Machine-learning estimates for real and hypothetical materials (not first-principles results)

| Formula | Method | Remark | W<sub>sep</sub> [J/m2] |
|---|---|---|---|
| two-layer PdVSe slab | ML-r2SCAN+rVV10 | this method failed a lab check | 0.435 |
| two-layer InSeBr slab | ML-r2SCAN+rVV10 | this method failed a lab check | 0.204 |
| 2L-CuBiAs<sub>2</sub>Te<sub>6</sub> (SG 148) | ML-r2SCAN+rVV10 | this method failed a lab check | 0.351 |
| two-layer NiTe slab | ML-r2SCAN+rVV10 | this method failed a lab check | 0.607 |
| bilayer GeBi2Se4 | ML-r2SCAN+rVV10 | this method failed a lab check | 0.302 |
| bilayer NbRhTe4 | ML-r2SCAN+rVV10 | this method failed a lab check | 0.367 |
| two-layer HfTeS slab | ML-r2SCAN+rVV10 | this method failed a lab check | 0.278 |
| two-layer TiOS slab | ML-r2SCAN+rVV10 | this method failed a lab check | 0.318 |
| two-layer InTe<sub>2</sub>Se slab | ML-r2SCAN+rVV10 | this method failed a lab check | 0.376 |
| bilayer RhTeCl | ML-r2SCAN+rVV10 | this method failed a lab check | 0.290 |
| two-layer MgSe slab | ML-r2SCAN+rVV10 | this method failed a lab check | 0.261 |
| two-layer VTe<sub>2</sub> slab | ML-r2SCAN+rVV10 | this method failed a lab check | 0.361 |
| two-layer YSe<sub>3</sub> slab | ML-r2SCAN+rVV10 | this method failed a lab check | 0.372 |
| two-layer TaMoTe<sub>4</sub> slab | ML-r2SCAN+rVV10 | this method failed a lab check | 0.368 |
| two-layer CaPS<sub>3</sub> slab | ML-r2SCAN+rVV10 | this method failed a lab check | 0.203 |
| two-layer GeS slab | ML-r2SCAN+rVV10 | this method failed a lab check | 0.461 |